Estimates, from a fitted model

Table. ML-estimated energy gap [eV].
RbV2I3O13: 2.25
In₀.₂₃Ga₀.₇₇As: 1.11
Cs₂Hg₃I₃.₂Br₄.₈: 2.86
Tl₃.₆₈In₀.₃₂NTe₃ (I4/mcm): 0.48
BiFeS₃O₉: 2.61
SnGa₄O₇: 4.02
Al₁.₈Sc₀.₂ZnS₄: 3.34
BPSe₁.₆S₂.₄: 2.69
Bi₃.₄Gd₀.₆Ti₃O₁₂: 3.57
Hf₀.₂₅Zr₀.₇₅O₂: 5.13
Li2HfH6O6: 5.93
InSe₀.₄₃S₀.₅₇: 1.60
TbFe₃Al₄O₁₂: 2.38
AgVSe₂: 0.45
Li₀.₇InAg₀.₃Te₂: 1.25
BaCu2Sn0.5Ge0.5Se4: 1.63
Ag₂Rb₂SrS₄: 2.00
Bi2Sn2O7: 2.85
BaCo₂As₁.₄₈V₀.₅₂O₈: 2.36
Hg₂AsBiSe₅: 1.27
SrNbSe2N: 1.06
Ge₀.₂Te₀.₁₈Pb₀.₈₂Se₀.₈: 0.34
Zn₂GeSiP₄: 2.02
FeH₃₀C₅.₉₇V₀.₀₃N₄O₃F₇: 4.28
ScAs₀.₀₅N₀.₉₅ (Fm-3m): 1.12
Ge₀.₀₅Te₀.₀₆Pb₀.₉₄Se₀.₉₅: 0.24
RbInS₀.₁₆Se₁.₈₄ (R-3m): 2.43
Mn2Cu3Ge4H6S16: 2.39
Cs₂SnI₄.₃₁Br₁.₆₉: 1.44
Ag₂NiCO₄: 2.55
CaGd4S4Se3: 2.12
BaLi1.8Cu0.2SnSe4: 1.78